A fitted model's guesses

[ML-DFT (r2SCAN)] amorphous iron-zirconium-boron alloy (67 at.% Fe, 8 at.% Zr and 25 at.% B) (remark: a learned potential made the glass): energy of formation from the elements = 0.0 eV per atom